Estimated by a model fitted to DFT

ferroelectric orthorhombic HfO2, O–La complex (O_i–La_Hf) by ML-HSE06 -> pairing energy ((La_Hf-O_i)^2+ formed from La_Hf^0 + O_i^2+, energy cost of separating the pair) 0.88 eV
alpha-Al2O3 (space group R-3c), Sn on Al's site next to interstitial Ni by ML-HSE06 -> pairing energy ((Sn_Al-Ni_i)^2- formed from Sn_Al^- + Ni_i^-, energy cost of separating the pair) 0.85 eV
anatase O2Ti, Ta–Hf complex (Ta_Ti–Hf_Ti) by ML-estimated HSE06 -> pairing energy ((Hf_Ti-Ta_Ti)^+ formed from Hf_Ti^0 + Ta_Ti^+, energy cost of separating the pair) -0.05 eV
zincblende SZn (space group F-43m, No. 216), diffusion of interstitial Br, q = +1 by estimated r²SCAN -> migration barrier 0.61 eV
beta-N4Si3, In–Cd complex (In_Si–Cd_Si) by ML-estimated HSE06 -> pairing energy (neutral pair from neutral constituents, energy cost of separating the pair) 0.46 eV
zircon (O4SiZr), vacancy–Re complex (V_Zr–Re_Si) by ML-predicted HSE06 (remark: shallow levels aren't counted) -> (3+/2+) defect level above the top of the valence band 0.3 eV
bixbyite In2O3, vacancy–Mn complex (V_In–Mn_In) by surrogate HSE06 -> pairing energy (Fermi level at the conduction band minimum, energy cost of separating the pair) 0.32 eV
AlN, P–O complex (P_N–O_N) by surrogate HSE06 (remark: shallow levels aren't counted) -> (2+/+) defect level above the top of the valence band 0.47 eV
Si, S–Pd complex (S_Si–Pd_Si) by ML-predicted HSE06 (remark: shallow levels aren't counted) -> (2+/+) defect level below the bottom of the conduction band 0.9 eV
2H-Se2W (space group P6_3/mmc, No. 194), Na–Mg complex (Na_W–Mg_W) by surrogate HSE06 (remark: shallow levels aren't counted) -> (2−/3−) defect level above the top of the valence band 1.26 eV
GaSb, vacancy-mediated Si diffusion on the Ga sublattice, q = -1 by ML-predicted r²SCAN -> migration barrier 1.69 eV
m-O2Zr, Si–P complex (Si_O–P_Zr) by ML-estimated HSE06 (remark: shallow levels aren't counted) -> (+/−) defect level above the top of the valence band 3.18 eV
GaP, vacancy–In complex (V_P–In_Ga) by ML-HSE06 (remark: shallow levels aren't counted) -> (2−/3−) defect level above the top of the valence band 2.12 eV
GeO2 (space group P3121), H migration by the interstitial mechanism, α-quartz, charge -1 by ML-r²SCAN -> migration barrier 0.7 eV
tungstenite (S2W) (space group P6_3/mmc, No. 194), O–Ga complex (O_S–Ga_W) by ML-HSE06 (remark: shallow levels aren't counted) -> (2−/3−) defect level below the bottom of the conduction band 0.42 eV
zincblende Si0.5Ge0.5, vacancy–Pd complex (V_Ge–Pd_Ge), ordered alloy by ML-estimated HSE06 -> pairing energy ((Pd_Ge-V_Ge)^- formed from Pd_Ge^0 + V_Ge^-, energy cost of separating the pair) 1.17 eV
AlAs, vacancy-mediated N diffusion on the As sublattice, q = +1 by ML-HSE06 -> migration barrier 2.72 eV
Y3Al5O12 (space group Ia-3d), C migration by the interstitial mechanism, garnet, charge 0 by surrogate r²SCAN -> migration barrier 1.7 eV
GaInO4Zn (space group P2/m, No. 10), Zn–Sc complex (Zn_Ga–Sc_Ga), ordered alloy by ML-HSE06 -> pairing energy ((Sc_Ga-Zn_Ga)^+ formed from Sc_Ga^0 + Zn_Ga^+, energy cost of separating the pair) 0.07 eV
GaN, vacancy–Na complex (V_Ga–Na_Ga) by surrogate HSE06 (remark: shallow levels aren't counted) -> (0/−) defect level above the top of the valence band 1.35 eV
alpha-BeO, N–Li complex (N_i–Li_i) by surrogate HSE06 -> pairing energy ((Li_i-N_i)^0 formed from Li_i^+ + N_i^-, energy cost of separating the pair) 1.52 eV
SeZn, diffusion of interstitial S, q = +2 by ML-predicted r²SCAN -> migration barrier 0.79 eV
ceria (CeO2), H–vacancy complex (H_i–V_Ce) by surrogate HSE06 (remark: shallow levels aren't counted) -> (0/−) defect level below the bottom of the conduction band 2.25 eV
β-Ga2O3 (space group C2/m), Te on O's site next to a vacancy of O by estimated HSE06 -> pairing energy ((Te_O-V_O)^0 formed from Te_O^0 + V_O^0, energy cost of separating the pair) 0.64 eV